ML estimates for materials that may not exist.

We ran ML-r²SCAN on CaAg2SiTeS3 (Cm, #8) and found that its direction-averaged phonon thermal conductivity of the isotopically pure crystal at 300 K from the Boltzmann transport equation with r2SCAN is 0.5 W/mK.